Machine-learning estimates, not calculations

a film of rutile-type RuO2(110) on tetragonal BaSe3(100) was studied in surrogate r2SCAN+rVV10 (remark: this method failed a lab check: work of separation), where its work of separation equals 0.92 J/m². Within surrogate r2SCAN+rVV10, a film of hexagonal V2AlC(0001) on orthorhombic LaAsTe(001) (remark: this method failed a lab check: work of separation) is found to have a work of separation of 2.44 J/m². Within surrogate r2SCAN+rVV10, Fm-3m BaO(100) on P-3m1 CaMg2Sb2(0001) is found to have a work of separation of 1.09 J/m². a film of inverse perovskite K3AuO(110) on hexagonal LiO(11-20) was studied in surrogate r2SCAN+rVV10, where its work of separation equals 1.25 J/m². Within surrogate r2SCAN+rVV10, a film of cubic Ir(100) on monoclinic Ni3Sn4(100) is found to have a work of separation of 3.86 J/m². Within surrogate r2SCAN+rVV10, I4/mcm CoSn2(100) on Fm-3m Li2O(111) (remark: this method failed a lab check: work of separation) is found to have a work of separation of 0.46 J/m². Within surrogate r2SCAN+rVV10, P-6m2 NbN(10-11) on P-3m1 BaMg2As2(0001) (remark: this method failed a lab check: work of separation) is found to have a work of separation of 2.24 J/m². Within surrogate r2SCAN+rVV10, Ca(111) on NaCl(001) (rock salt structure) (remark: this method failed a lab check: a work of adhesion's change between two substrates) is found to have a work of separation of 0.23 J/m². Within surrogate r2SCAN+rVV10, a film of Pu2C3-type Y2C3(110) on SiO2(100) [P4_12_12] (remark: this method failed a lab check: work of separation) is found to have a work of separation of 3.27 J/m². Within surrogate r2SCAN+rVV10, a film of hexagonal HfB2(0001) on trigonal PtSe2(0001) is found to have a work of separation of 2.55 J/m². Within surrogate r2SCAN+rVV10, P21/m Ir4Si5(001) on Pm-3m NdHg(110) is found to have a work of separation of 2.61 J/m². Cu3Au(111) in contact with MgWO4(010) was studied in surrogate r2SCAN+rVV10 (remark: this method failed a lab check: a work of adhesion's change between two substrates), where its work of separation equals 0.67 J/m². Within surrogate r2SCAN+rVV10, a film of orthorhombic perovskite SrNbO3(010) on TiSi2(111) [Fddd] is found to have a work of separation of 1.55 J/m². a film of tetragonal Ba2PbO4(110) on rhombohedral CaPdF6(01-12) was studied in surrogate r2SCAN+rVV10, where its work of separation equals 1.02 J/m². a film of fcc Cu(111) on trigonal CaMg2N2(10-11) was studied in surrogate r2SCAN+rVV10 (remark: this method failed a lab check: work of separation), where its work of separation equals 1.28 J/m². Within surrogate r2SCAN+rVV10, a film of rhombohedral Ca2Pt3O8(0001) on cubic SnF3(111) is found to have a work of separation of 1.2 J/m². Within surrogate r2SCAN+rVV10, P42/mnm MgF2(101) on I4/mmm Sr2ZnN2(001) is found to have a work of separation of 0.47 J/m². Within surrogate r2SCAN+rVV10, a film of hexagonal Ru(0001) on monoclinic Pt6Si5(001) is found to have a work of separation of 4.51 J/m². Within surrogate r2SCAN+rVV10, Cmcm TiSi2(021) on Pnma NdGaO3(001) (remark: this method failed a lab check: work of separation) is found to have a work of separation of 1.47 J/m². Within surrogate r2SCAN+rVV10, Pm-3m LaPb3(111) on P4/mmm FePt(101) is found to have a work of separation of 2.4 J/m². Sr(001) on MoSi2(001) (molybdenum disilicide structure) was studied in surrogate r2SCAN+rVV10 (remark: this method has passed no lab check, and failed one on pairs that react), where its work of separation equals 2.08 J/m². a film of hexagonal WC(11-20) on rhombohedral CaCO3(10-11) was studied in surrogate r2SCAN+rVV10 (remark: this method failed a lab check: work of separation), where its work of separation equals 0.9 J/m². Within surrogate r2SCAN+rVV10, a film of monoclinic MoO2(100) on hexagonal Pm(0001) is found to have a work of separation of 2.85 J/m². Within surrogate r2SCAN+rVV10, P4/mmm TiAl(101) on R-3m MgAl2Se4(0001) (remark: this method failed a lab check: work of separation) is found to have a work of separation of 0.47 J/m². a film of face-centered cubic Pt(100) on hexagonal WSe2(0001) was studied in surrogate r2SCAN+rVV10 (remark: this method failed a lab check: work of separation), where its work of separation equals 1.37 J/m². Within surrogate r2SCAN+rVV10, a film of hexagonal Nb3S4(10-10) on cubic SiGe(110) (remark: this method failed a lab check: work of separation) is found to have a work of separation of 1.71 J/m². Pnnm RuP2(010) on Pnma CaSnO3(001) was studied in surrogate r2SCAN+rVV10, where its work of separation equals 1.53 J/m². Within surrogate r2SCAN+rVV10, a film of orthorhombic Cu2SnTe3(010) on tetragonal CoPt(100) is found to have a work of separation of 2.17 J/m². Within surrogate r2SCAN+rVV10, a film of hexagonal Sr(10-11) on trigonal MgBr2(0001) (remark: this method failed a lab check: work of separation) is found to have a work of separation of 0.29 J/m². P-3m1 CaMg2Sb2(0001) on C2/c Nb2O5(100) was studied in surrogate r2SCAN+rVV10, where its work of separation equals 0.9 J/m². a film of tetragonal TaMoN(001) on L12 Ni3Si(100) was studied in surrogate r2SCAN+rVV10, where its work of separation equals 3.1 J/m². a film of α-Ti3AlC2(0001) on monoclinic GaTe(20-1) was studied in surrogate r2SCAN+rVV10 (remark: this method failed a lab check: work of separation), where its work of separation equals 1.71 J/m².